Surrogate-model predictions

Q: What does ML-estimated DFT-HSE06 give for a vacancy of Ge next to interstitial Cl in diamond-cubic Ge in Fd-3m (remark: shallow levels aren't counted)?
A: The charge-state transition level (1−/2−) referenced to the VBM is 0.56 eV.

Q: What does ML-estimated DFT-HSE06 give for a Lu–N defect pair (Lu_Ga–N_i) in hexagonal GaN (remark: shallow levels aren't counted)?
A: The charge-state transition level (3+/2+) referenced to the VBM is 0.04 eV.

Q: What does ML-DFT-HSE06 give for a Te–Zn defect pair (Te_Si–Zn_Si) in 4H-SiC (remark: shallow levels aren't counted)?
A: The charge-state transition level (1−/2−) referenced to the VBM is 3.05 eV.

Task: estimate the estimated DFT-HSE06 result for diffusion of interstitial C in α-quartz SiO2 (q=+2).
Answer: migration barrier 1.6 eV

Task: estimate the estimated DFT-HSE06 result for a S–Mn defect pair (S_O–Mn_i) in ordered Hf0.5Zr0.5O2 in Pc (ordered alloy phase) (remark: shallow levels aren't counted).
Answer: charge-state transition level (5+/3+) referenced to the VBM 1.62 eV

Q: What does surrogate DFT-HSE06 give for a B–K defect pair (B_Al–K_i) in alpha-Al2O3 in R-3c?
A: The pairing energy ((B_Al–K_i)′ from B_Al′′ + K_i^•, energy cost of separating the pair) is 2.25 eV.

Q: What does ML-estimated DFT-HSE06 give for Re on Zr's site next to Zn on Zr's site in monoclinic ZrO2 in P21/c (remark: shallow levels aren't counted)?
A: The charge-state transition level (1+/0) under the CBM is 2.59 eV.

Q: What does surrogate DFT-HSE06 give for an Au–Sc defect pair (Au_Si–Sc_Si) in diamond cubic Si in Fd-3m?
A: The pairing energy ((Au_Si–Sc_Si)^• from Au_Si^• + Sc_Si^×, energy cost of separating the pair) is 1.68 eV.

Q: What does estimated DFT-HSE06 give for F on O's site next to Mg on Ti's site in anatase TiO2 in I41/amd (remark: shallow levels aren't counted)?
A: The charge-state transition level (2+/1+) referenced to the VBM is 0.67 eV.

Q: What does ML-estimated DFT-r2SCAN give for W migration by the interstitial mechanism in InGaZnO4 in P2/m (ordered crystalline, charge +3)?
A: The migration barrier is 1.22 eV.

Q: What does estimated DFT-HSE06 give for a Cu–Re defect pair (Cu_Si–Re_Si) in zircon-type HfSiO4 (remark: shallow levels aren't counted)?
A: The charge-state transition level (2−/3−) referenced to the VBM is 5.26 eV.

Q: What does ML-estimated DFT-r2SCAN give for diffusion of interstitial Mo in wurtzite BeO (q=+2)?
A: The migration barrier is 2.09 eV.

Task: estimate the ML-estimated DFT-HSE06 result for an As–Li defect pair (As_Zn–Li_i) in wurtzite ZnO in P63mc.
Answer: pairing energy ((As_Zn–Li_i)^• from As_Zn^• + Li_i^• + e⁻, energy cost of separating the pair) -0.33 eV

Q: What does ML-estimated DFT-HSE06 give for a Cd–Re defect pair (Cd_Hf–Re_Hf) in monoclinic HfO2?
A: The pairing energy (neutral pair from neutral constituents, energy cost of separating the pair) is 5.17 eV.

Task: estimate the ML-DFT-HSE06 result for Pt on C's site next to interstitial H in C in Fd-3m (remark: shallow levels aren't counted).
Answer: charge-state transition level (1+/0) referenced to the VBM 1.64 eV

Task: estimate the ML-DFT-HSE06 result for a Ca–Sb defect pair (Ca_Si–Sb_Si) in β-Si3N4.
Answer: pairing energy (p-type limit, EF = Ev, energy cost of separating the pair) 0.18 eV